Within ML-r2SCAN+rVV10, In2Bi5Rb3S10 in Pnnm is found to have an electron effective mass m* of 0.38 m0.

MgAg2GeO4 (1 1 0) in I-4 was studied in an ML model of the study of adsorption in HSE06 (starting from r2SCAN's structures), where its adsorption energy E_ads of CO calculated with the HSE06 hybrid functional equals -0.84 eV.

Within ML-DFT-r2SCAN, amorphous Ge32.2Al1.3O66.4 (remark: a learned potential made the glass) is found to have a formation energy of -2.13 eV per atom.

Within ML-r2SCAN+rVV10 with HSE06 band edges, the Zn3Mo2O9(101) [P21/m]/HfSe3(001) [P21/m] heterojunction is found to have a valence band offset Ev(Zn3Mo2O9) − Ev(HfSe3) of -1.47 eV.

ZnAu6La2 in P-3m1 was studied in ML-DFT-r2SCAN, where its formation energy per atom equals -0.67 eV per atom.

amorphous germanium-antimony-selenium-sulfur (11 at.% Ge, 25 at.% Sb, 46 at.% Se and 18 at.% S) was studied in ML-r2SCAN+D3 (remark: a learned potential made the glass), where its formation energy equals -0.20 eV per atom.

SnCdCu2Se4 in I-42m was studied in ML-DFT-r2SCAN, where its direction-averaged coefficient of linear thermal expansion (CLTE) at 300 K equals 9.1 ppm/°C.

Within ML-r2SCAN+rVV10, monolayer BiOBr on Sb(01-12) is found to have an unrelaxed separation energy per unit area of 0.27 J/m^2.